# Values estimated by a neural network for real and hypothetical materials (not simulated directly)

Crystal, Space group, System, Method, Isochoric heat capacity [MJ/(m³ K)]
VLa3PN6, "P-1, #2", calculated at 300 K, ML-r2SCAN, 2.14
Mo3FeCa2O12, "I4_1/a, #88", calculated at 300 K, ML-r2SCAN, 2.38
BaZnBe2Ga2O6F2, "P-3, #147", calculated at 300 K, ML-r2SCAN, 2.71
OsRuTe4, "P2/m, #10", calculated at 300 K, ML-r2SCAN, 1.73
ZnTeI2, "C2, #5", calculated at 300 K, ML-r2SCAN+rVV10, 1.07
Fe2CuS2O12H4, "P2_1/c, #14", calculated at 300 K, ML-r2SCAN, 2.41
Cu2HgSnSSe3, Cm, at 300 K, ML-r2SCAN+rVV10, 1.68
boron monoselenide (BSe), "R-3m, #166", calculated at 300 K, ML-r2SCAN+rVV10, 1.87
Tl3Sm3P4Se9, "Fdd2, #43", calculated at 300 K, ML-r2SCAN+rVV10, 1.41
AlAgOF2, "Cmcm, #63", calculated at 300 K, ML-r2SCAN, 2.93
lithium phosphate monobasic (LiH2PO4), "Pna2_1, #33", calculated at 300 K, ML-r2SCAN, 2.11
IrHg2CuS4, "Pmn2_1, #31", calculated at 300 K, ML-r2SCAN, 1.81
MgZn2Cd2Te5, I-4m2, at 300 K, ML-r2SCAN+rVV10, 1.25
lutetium oxysulfide (Lu2O2S), "P-3m1, #164", calculated at 300 K, ML-r2SCAN, 2.26
GdWO4Br, P-1, at 300 K, ML-r2SCAN+U, 1.78
InNaF4, "Pbcn, #60", calculated at 300 K, ML-r2SCAN, 2.63
Sn3NiSrO8, "R-3m, #166", calculated at 300 K, ML-r2SCAN+U, 2.22
ZnMn, Pbca, at 300 K, ML-r2SCAN, 2.79
BiSbO5, "C2/c, #15", calculated at 300 K, ML-r2SCAN+U, 2.27
Re9Fe4Zn2SbO42, "P1, #1", calculated at 300 K, ML-r2SCAN+U, 1.86
zinc hydride (ZnH2), "P4_2/mnm, #136", calculated at 300 K, ML-r2SCAN, 2.33
MgCdSiGeP4, I-42d, at 300 K, ML-r2SCAN, 1.65
Ga3BaRb3H2O7, "P-1, #2", calculated at 300 K, ML-r2SCAN, 1.86
Ag2MgSiTe4, C2/m, at 300 K, ML-r2SCAN, 1.33